{"compound": "junction between CaHfO3 and LaSc0.75Ga0.25O3 on a (001) KTaO3 substrate", "method": "an ML model of a dielectric-dependent hybrid + spin-orbit coupling", "remark": "this method failed a lab check", "conduction band discontinuity ΔEc (positive if higher in LaGa0.25Sc0.75O3) [eV]": 0.2}
{"compound": "junction between LaSc0.5Al0.5O3 and KSb0.5Ta0.5O3 on a (001) AgTaO3 substrate", "method": "an ML model of a dielectric-dependent hybrid + spin-orbit coupling", "remark": "this method failed a lab check", "conduction band discontinuity ΔEc (positive if higher in KTa0.5Sb0.5O3) [eV]": -1.5}
{"compound": "junction between LaIn0.75Al0.25O3 and KSb0.5Ta0.5O3 on a (001) K0.5Ag0.5NbO3 substrate", "method": "an ML model of a dielectric-dependent hybrid + spin-orbit coupling", "remark": "this method failed a lab check", "conduction band discontinuity ΔEc (positive if higher in KTa0.5Sb0.5O3) [eV]": -0.9}
{"compound": "junction between PbTi0.25Sn0.75O3 and CaHfO3 on a (001) Sr0.5Pb0.5Sn0.75Ti0.25O3 substrate", "method": "an ML model of a dielectric-dependent hybrid + spin-orbit coupling", "remark": "this method failed a lab check", "conduction band discontinuity ΔEc (positive if higher in CaHfO3) [eV]": 2.4}